ML estimates:

ML-r2SCAN run on TiCu9As2 (P4/mmm) finished: plasma frequency ω_p = 3.9 eV
ML-r2SCAN run on Ba3Ca8MgSc3Au22 (P-3m1) finished: plasma frequency ω_p = 3.1 eV
ML-r2SCAN run on MgZrAu (P6_3/mmc) finished: plasma frequency ω_p = 3.9 eV
ML-r2SCAN run on La4RhPt (C2/m) finished: plasma frequency ω_p = 3.1 eV
ML-r2SCAN run on Cd2In5Ir11Pd36 (Cm) finished: plasma frequency ω_p = 2.9 eV
ML-r2SCAN run on LaIr5P2 (Immm) finished: plasma frequency ω_p = 3.8 eV
ML-r2SCAN run on BaZnCu4 (Cmcm) finished: plasma frequency ω_p = 4.2 eV
ML-r2SCAN run on BaCa4GaSn8Au8 (Pnma) finished: plasma frequency ω_p = 3.2 eV